Estimated by a model fitted to DFT

compound, theory, remark, work of separation [J/m²]
Fd-3m MgCu2(110) on Pn-3m SiC2N4(100), ML-r2SCAN+rVV10, this method failed a lab check: work of separation, 0.97
bcc V(110) on an orthorhombic ScAlN₂(100) [wurtzite (11-20)] substrate, ML-r2SCAN+rVV10, this method failed a lab check: work of separation, 3.52
TaN-terminated Ta₂N(101̄1)/CuAu(101) interface, ML-r2SCAN+rVV10, "this method has passed no lab check, and failed one on pairs that react", 2.52
Rh(111) on NaTaO3(010) (orthorhombic perovskite structure), ML-r2SCAN+rVV10, this method failed a lab check: a work of adhesion's change between two substrates, 0.8
rock-salt HoAs(100) on a tetragonal Hf₂Si(101) substrate, ML-r2SCAN+rVV10, -, 1.99
cubic CdS(110) on an orthorhombic Sc₂Te₃(001) substrate, ML-r2SCAN+rVV10, -, 0.96
P6/mmm BaAg5(0001) on R-3c TeO3(10-11), ML-r2SCAN+rVV10, this method failed a lab check: work of separation, 3.06
body-centered tetragonal In(001) on an orthorhombic PtGe₂(110) substrate, ML-r2SCAN+rVV10, -, 1.29